These calculated values have been blurred a little, so none is exact.

Estimated segregation energy from bulk Si for a substitutional In impurity (Ge or Si site) at the Si0.5Ge0.5-on-Si(001) interface (1.69×10¹⁴ per cm²) (remark: the alloy is an ordered stand-in) (approximate DFT-r2SCAN): about -0.27 eV.
When Ag with Mg in solid solution (750 K) is treated with approximate DFT-r2SCAN, the ΔG_seg at grain boundaries is about 0.01 eV.
Within approximate DFT-r2SCAN, the segregation energy from bulk Ge for Zn in place of Ge at the interface of GaAs on Ge(110) (1.46×10¹⁴ per cm²) comes to about -0.09 eV.
For I4/mcm Ni2B (110) on Pm-3m RuAl (100), the approximate r²SCAN+rVV10 work of separation (WoS) is about 5.12 J/m2.
